{"formula": "CsZnCrTe3", "sg": "#11", "xc": "ML-r2SCAN+rVV10", "energy separation to the next conduction band [eV]": 0.14}
{"formula": "zirconium(IV) pyrophosphate", "sg": "#4", "xc": "ML-HSE", "predicted energy gap including spin-orbit interaction [eV]": 6.63}